Rough figures, taken from calculations and perturbed at random

compound	space group	system	theory	remark	result
CoSi₂	Fm3̄m	Oᵢ migration, fluorite-type	approximate r2SCAN	-	ΔEm for 3D migration 1.07 eV
wurtzite AlN	P63mc	S on N's site next to Si on Al's site	approximate HSE06	-	E(+1/0) - E_VBM 4.43 eV
zinc blende SiGe	-	pair made of a Si vacancy and Si-site P, ordered arrangement of the alloy atoms	approximate HSE06	P_Si–v_Si can rearrange into a lower defect; P_Si(+1) can rearrange into a lower defect	pair binding energy for P_Si⁺¹ + V_Si⁻¹ -> (P_Si-V_Si)⁰ (positive means attraction) 0.1 eV
GaN	-	pair made of N-site F and Ga-site C	approximate HSE06	-	pair binding energy for C_Ga⁺¹ + F_N⁺¹ -> (C_Ga-F_N)⁺² (positive means attraction) 1.78 eV
A-type La₂O₃	-	La-site C	approximate HSE06	C_La(-3) can rearrange into a lower defect; C_La can rearrange into a lower defect; the host may rearrange around C_La(-3)	E(+1/-3) - E_VBM 4.22 eV
SnO	P4/nmm	Mnᵢ migration, tetragonal, q = +2, unpaired electrons: 5	approximate r2SCAN	-	migration barrier within the (0 0 1) plane 0.54 eV
monoclinic ZrO₂	-	pair made of the H interstitial and O-site N	approximate HSE06	-	pair binding energy for N_O⁻¹ + Hᵢ⁺¹ -> (N_O-Hᵢ)⁰ (positive means attraction) 0.83 eV
Ge	-	pair made of the F interstitial and B at a substitutional site	approximate HSE06	-	E(0/-2) - E_VBM 0.53 eV
cubic BAs	-	pair made of a B vacancy and an As antisite on the B site	approximate HSE06	-	E(0/-1) - E_VBM 0.69 eV
ZnSe	-	Alᵢ migration, q = +1	approximate HSE06	-	ΔEm for 3D migration 0.89 eV
α-Al2O3	R-3c	C on O's site next to Zr on Al's site	approximate HSE06	-	pair binding energy for C_O⁻² + Zr_Al⁺¹ -> (C_O-Zr_Al)⁻¹ (positive means attraction) 1.93 eV
β-Ga₂O₃	C2/m	pair made of Ga-site Li and Ga-site Hf	approximate HSE06	-	E(+2/+1) - E_VBM 0.93 eV
InP	-	pair made of P-site S and P-site O	approximate HSE06	-	pair binding energy for O_P⁺¹ + S_P⁺¹ -> (O_P-S_P)⁺² (positive means attraction) -0.44 eV
ZrSiO₄	I4₁/amd	pair made of the H interstitial and a Si vacancy	approximate HSE06	the host may rearrange around v_Si–H_i(0)	E_CBM - E(0/-3) 3.69 eV
quartz (SiO₂)	P3₂21	pair made of the K interstitial and Si-site Zr	approximate HSE06	-	pair binding energy for neutral pair from neutral constituents (positive means attraction) 1.45 eV
BN	F-43m	S on N's site next to interstitial H	approximate HSE06	S_N–H_i(+2) is lower with its parts further apart	E(+2/0) - E_VBM 2.32 eV
GaP	-	pair made of Ga-site Mg and Ga-site Cd	approximate HSE06	-	pair binding energy for EF at the VBM (positive means attraction) -0.05 eV
2H-WS₂	-	pair made of S-site C and S-site C	approximate HSE06	-	pair binding energy for C_S⁻¹ + C_S⁰ -> (C_S-C_S)⁻¹ (positive means attraction) 0.78 eV
polar orthorhombic HfO₂	Pca2₁	pair made of Hf-site Ta and Hf-site Sr	approximate HSE06	some electrons of Sr_Hf–Ta_Hf(-5) may be the host's own; Sr_Hf–Ta_Hf(-5) may not be converged; some electrons of Ta_Hf(-3) may be the host's own	pair binding energy for Sr_Hf⁻² + Ta_Hf⁻³ -> (Sr_Hf-Ta_Hf)⁻⁵ (positive means attraction) -0.5 eV
diamond cubic Si	Fd-3m	Zn on Si's site next to interstitial C	approximate HSE06	Zn_Si–C_i can rearrange into a lower defect	pair binding energy for Zn_Si⁻¹ + Cᵢ⁰ -> (Zn_Si-Cᵢ)⁻¹ (positive means attraction) 1.3 eV
β-Si₃N₄	-	pair made of the H interstitial and N-site C	approximate HSE06	-	pair binding energy for EF at midgap (positive means attraction) 2.52 eV
ZrHfO₄	Pc	pair made of an O vacancy and Zr-site Y, ordered arrangement of the alloy atoms	approximate HSE06	-	pair binding energy for Y_Zr⁻¹ + V_O⁺² -> (Y_Zr-V_O)⁺¹ (positive means attraction) 0.65 eV
2H-MoS₂	-	pair made of S-site P and S-site C	approximate HSE06	-	pair binding energy for EF at midgap (positive means attraction) 0.69 eV
ZnS	F4̄3m	vacancy-assisted diffusion of substitutional O on S sites, zinc-blende, q = 0	approximate r2SCAN	-	ΔEm for 3D migration 2.93 eV